The following values are all machine-learning estimates of the named functional's results, rather than calculations or measurements. Some random noise has been added.

The estimated r2SCAN result for the relaxed separation work of the Cd(0001)/B-ended Ta2B(001) (CuAl2 structure) interface with O at 1/2 monolayer coverage (remark: not checked against measurements) is 0.6 J/m².
According to estimated r2SCAN+rVV10, the relaxed adhesion energy (work per area to split the interface, minimized over which surface keeps the impurity) for a layer of Au(111) on a substrate of Ti-ended 211 MAX-type Ti2SC(0001) with B impurities at 1.3e15 cm⁻² sandwiched between them (remark: this method has passed no lab check, and failed one on pairs that react) equals about 3.2 J/m².
For a system consisting of Cu(111) deposited over Cr at 0.20 monolayer coverage on ε-TaN-type TaN(11-20) (remark: not checked against measurements), the estimated r2SCAN interfacial work of separation (both surfaces relaxed, impurity retained by the one that binds it more strongly) is 1.15 J/m2.
Based on estimated r2SCAN, the work of separation after relaxation for NiAl(110) on CuAl2-type Ni2B(112) with an amount of C equivalent to 2/3 ML trapped beneath the film (remark: not checked against measurements) is estimated at 1.9 J/m2.
In the estimated r2SCAN+rVV10 description of Ce(111) on α-MoB-type MoB(110) with 0.38 ML of Al trapped beneath the film (remark: this method has passed no lab check, and failed one on pairs that react), the work of separation is about 3.4 J/m2.
For a film of Cr(110) on FeB-type TiB(101) with a sheet density of 8.6e14 N atoms per cm² at the interface (remark: this method has passed no lab check, and failed one on pairs that react), estimated r2SCAN+rVV10 gives the relaxed work of adhesion as 3.3 J/m².
If you need the relaxed adhesion energy (work per area to split the interface, minimized over which surface keeps the impurity) for In(101) on ZrSi2(001) (C49 structure) with 0.55 ML of Cr trapped beneath the film (remark: not checked against measurements), estimated r2SCAN gives 1.7 J/m2.
Modelling Cu(111) in contact with YTaO4(010) (M′-fergusonite structure) across an interface containing an amount of B equivalent to 0.40 ML (remark: this method failed a lab check: a work of adhesion's change between two substrates) with estimated r2SCAN+rVV10, one finds that the work of separation (relaxed, with the impurity staying on whichever surface gives the lower energy) is 0.70 J/m2.
The relaxed work of separation obtained with estimated r2SCAN for an interface holding 8.2 atoms of F per square nanometre between W(110) and Ta-ended tungsten carbide-type TaN(10-12) (remark: not checked against measurements) is 1.32 J/m2.
Note that the estimated r2SCAN+rVV10 work of adhesion (energy per area to part the interface into relaxed surfaces, leaving the impurity where the energy is lower) for the Tl(0001)/W2C(101) (ζ-Fe2N structure) interface with 4.7e14 atoms/cm² of S (remark: this method has passed no lab check, and failed one on pairs that react) is 1.3 J/m2.
The estimated r2SCAN+rVV10 number for the work of separation after relaxation of the Tl(0001)/BaWO4(001) (scheelite structure) interface with 10.3 atoms of Cl per square nanometre (remark: this method failed a lab check: a work of adhesion's change between two substrates) is 0.5 J/m².
Result for the Pd(001)/ZnO(10-10) (wurtzite structure) junction incorporating 3.6 Cl atoms per square nanometre (remark: this method failed a lab check: a work of adhesion's change between two substrates), estimated r2SCAN+rVV10 level, relaxed work of adhesion: 0.4 J/m2.
Checked the estimated r2SCAN+rVV10 relaxed separation work (lower of the values for leaving the impurity on the film or on the substrate) for Al(111)/MgB-ended MgB2(10-14) (aluminium diboride structure) with a sheet density of 1.1e15 H atoms per cm² between film and substrate (remark: this method has passed no lab check, and failed one on pairs that react) and got 1.2 J/m².
Note on the AgMg(110)-on-CoSi2(111) (fluorite structure) interface carrying 1/2 ML of C (remark: this method has passed no lab check, and failed one on pairs that react): relaxed film-substrate work of separation with estimated r2SCAN+rVV10 is 1.3 J/m².
Result for the interface between Ag(111) and MoSi2(001) (molybdenum disilicide structure) containing F at 0.77 monolayer coverage (remark: this method has passed no lab check, and failed one on pairs that react), estimated r2SCAN+rVV10 level, interfacial work of separation: about 0.68 J/m².
In this work, the relaxed separation work for a film of Mo(110) on ZrO2(101) (tetragonal zirconia structure) with an amount of N equivalent to 0.40 ML at the interface (remark: this method failed a lab check: a work of adhesion's change between two substrates) at the estimated r2SCAN+rVV10 level is 1.3 J/m2.
